Machine-learning estimates for known or invented materials (not calculations).

ML-r2SCAN predicts that CaSO<sub>4</sub> in Pnma has a bulk/shear modulus ratio of 2.03. ML-r2SCAN predicts that Al<sub>3</sub>Cu<sub>2</sub>Ba in Cmcm has a bulk/shear modulus ratio of 1.41. ML-r2SCAN+rVV10 predicts that Co<sub>4</sub>MgBaP<sub>4</sub> in P-6 has a bulk/shear modulus ratio of 1.76. ML-r2SCAN gives Co<sub>4</sub>MgBa<sub>2</sub>As<sub>3</sub> in Pm a bulk/shear modulus ratio of 1.67. ML-r2SCAN predicts that CuAl<sub>10</sub>Zr in P4/mmm has a bulk/shear modulus ratio of 2.71. ML-r2SCAN gives InRu<sub>4</sub>Mg in F-43m a bulk/shear modulus ratio of 3.36. ML-r2SCAN gives ScAu4 in I4/m a bulk/shear modulus ratio of 3.24. ML-r2SCAN+rVV10 gives C<sub>7</sub>H<sub>11</sub>NO<sub>8</sub>Ba in P-1 a bulk/shear modulus ratio of 2.49. ML-r2SCAN predicts that Sr2Ir4YGe3 in P-4m2 has a bulk/shear modulus ratio of 2.40. ML-r2SCAN+U predicts that SbCrTa<sub>4</sub>O<sub>12</sub> in C2 has a bulk/shear modulus ratio of 1.96. ML-r2SCAN predicts that Li<sub>4</sub>Ca<sub>3</sub>Si<sub>4</sub> in Immm has a bulk/shear modulus ratio of 1.250. ML-r2SCAN predicts that NbTa<sub>4</sub>Ge<sub>3</sub> in I4/mcm has a bulk/shear modulus ratio of 1.91. ML-r2SCAN gives Au<sub>4</sub>MnBa in P6/mmm a bulk/shear modulus ratio of 3.48. ML-r2SCAN predicts that tetragonal DyPt2Si2 in P4/nmm has a bulk/shear modulus ratio of 4.33. ML-r2SCAN predicts that MoTe<sub>4</sub> in Im-3m has a bulk/shear modulus ratio of 2.01. ML-r2SCAN gives CuPtSc in Cmcm a bulk/shear modulus ratio of 3.17.